# Output of a DFT surrogate for known or invented materials (not simulated directly)

We ran ML-r2SCAN on Sc3Ti [Pmm2] and found that its volume is 23.1 Å³ per atom. We ran ML-r2SCAN on Ni7InSe16 [R-3] and found that its volume is 18.7 Å³ per atom.